Surrogate-model predictions

Q: What does surrogate r2SCAN+rVV10 give for Pd(001) on Ni2Si(210) (Co2Si structure) (remark: this method has passed no lab check, and failed one on pairs that react)?
A: The work of separation is 4.15 J m⁻².

Task: estimate the surrogate r2SCAN+rVV10 result for cubic Cs₂GeF₆(110)/cubic InSb(110).
Answer: work of separation 0.3 J m⁻²

Task: estimate the surrogate r2SCAN+rVV10 result for Fm-3m TaC(100) on Fd-3m LuIr2(111).
Answer: work of separation 3.23 J m⁻²

Q: What does surrogate r2SCAN+rVV10 give for Pnma Ni2Ge(001) on P63/mmc Hf(10-10)?
A: The work of separation is 4.64 J m⁻².

Task: estimate the surrogate r2SCAN+rVV10 result for C2/m Nb2Se(100) on P42/nmc Nb4O5(100).
Answer: work of separation 2.42 J m⁻²

Task: estimate the surrogate r2SCAN+rVV10 result for tetragonal TaMoN(001)/CsCl-type HoMg(100).
Answer: work of separation 2.17 J m⁻²

Task: estimate the surrogate r2SCAN+rVV10 result for tetragonal FePt(101)/hexagonal Mg(10-11).
Answer: work of separation 2.83 J m⁻²

Task: estimate the surrogate r2SCAN+rVV10 result for P63/mmc Ti3AlC2(0001) on Fm-3m YSb(100).
Answer: work of separation 2.43 J m⁻²

Task: estimate the surrogate r2SCAN+rVV10 result for Fm-3m HoS(100) on I4/mmm SrGa4(112).
Answer: work of separation 1.13 J m⁻²

Task: estimate the surrogate r2SCAN+rVV10 result for cubic Rb₂PtCl₆(110)/orthorhombic ScAlN₂(110) [wurtzite (10-10)].
Answer: work of separation 0.62 J m⁻²

Task: estimate the surrogate r2SCAN+rVV10 result for orthorhombic BaPd(010)/cubic TaC(100).
Answer: work of separation 1.08 J m⁻²

Task: estimate the surrogate r2SCAN+rVV10 result for hexagonal NbSe₂(0001)/monoclinic MgV₂O₆(001) (remark: this method failed a lab check: work of separation).
Answer: work of separation 0.28 J m⁻²

Q: What does surrogate r2SCAN+rVV10 give for face-centered cubic Ac(111)/hexagonal CaAgAs(0001) (remark: this method failed a lab check: work of separation)?
A: The work of separation is 1.04 J m⁻².

Q: What does surrogate r2SCAN+rVV10 give for hexagonal SrPd₅(0001)/cubic LaMg(100)?
A: The work of separation is 4 J m⁻².

Task: estimate the surrogate r2SCAN+rVV10 result for cubic TbHg(111)/body-centered cubic Ta(111).
Answer: work of separation 3.19 J m⁻²

Task: estimate the surrogate r2SCAN+rVV10 result for P4/nmm ZrSiSe(001) on Fm-3m Au(111).
Answer: work of separation 0.75 J m⁻²

Task: estimate the surrogate r2SCAN+rVV10 result for cubic GaP(111)B/rhombohedral SbI₃(0001).
Answer: work of separation 0.37 J m⁻²

Q: What does surrogate r2SCAN+rVV10 give for Fm-3m Pb(111) on R-3m B6P(01-12) (remark: this method failed a lab check: work of separation)?
A: The work of separation is 1.59 J m⁻².

Q: What does surrogate r2SCAN+rVV10 give for hexagonal Ti(0001)/hexagonal MoS₂(0001) (remark: this method failed a lab check: work of separation)?
A: The work of separation is 2.14 J m⁻².

Q: What does surrogate r2SCAN+rVV10 give for F-43m BAs(111)A on Fm-3m CdF2(111)?
A: The work of separation is 1.89 J m⁻².

Q: What does surrogate r2SCAN+rVV10 give for CrB-type TaB(111)/tetragonal MgF₂(110) (remark: this method failed a lab check: work of separation)?
A: The work of separation is 0.86 J m⁻².

Q: What does surrogate r2SCAN+rVV10 give for orthorhombic Ag₃Sn(001)/orthorhombic Si₂N₂O(010) (remark: this method failed a lab check: work of separation)?
A: The work of separation is 1.28 J m⁻².

Q: What does surrogate r2SCAN+rVV10 give for C2/m TaSb2(001) on Fm-3m Au(111)?
A: The work of separation is 2.6 J m⁻².

Q: What does surrogate r2SCAN+rVV10 give for L12 Ni₃Si(111)/rhombohedral CaCO₃(0001) (remark: this method failed a lab check: work of separation)?
A: The work of separation is 0.81 J m⁻².

Task: estimate the surrogate r2SCAN+rVV10 result for the interface between Ca(111) and Al₂O₃(01−12) (corundum type) (remark: this method failed a lab check: a work of adhesion's change between two substrates).
Answer: work of separation 1.29 J m⁻²

Q: What does surrogate r2SCAN+rVV10 give for cubic AcH₂(110)/rhombohedral KNdS₂(10-14) (remark: this method failed a lab check: work of separation)?
A: The work of separation is 0.92 J m⁻².

Q: What does surrogate r2SCAN+rVV10 give for tetragonal CoSn₂(100)/orthorhombic Pd₇Se₄(110)?
A: The work of separation is 2.39 J m⁻².

Q: What does surrogate r2SCAN+rVV10 give for the interface between CuZn(110) and anti-CdI2-type Nb₂C(0001) (remark: this method has passed no lab check, and failed one on pairs that react)?
A: The work of separation is 3.95 J m⁻².

Q: What does surrogate r2SCAN+rVV10 give for monoclinic MoO₂(010)/tetragonal InBi(102)?
A: The work of separation is 0.59 J m⁻².

Task: estimate the surrogate r2SCAN+rVV10 result for tetragonal TiAl(101)/tetragonal AgLaOS(001) (remark: this method failed a lab check: work of separation).
Answer: work of separation 1.92 J m⁻²

Q: What does surrogate r2SCAN+rVV10 give for cubic YH₂(111)/cubic Cs₂GeF₆(111) (remark: this method failed a lab check: work of separation)?
A: The work of separation is 0.21 J m⁻².

Q: What does surrogate r2SCAN+rVV10 give for Cmcm Pd3Te2(010) on Fm-3m MnS(100) (remark: this method failed a lab check: work of separation)?
A: The work of separation is 0.95 J m⁻².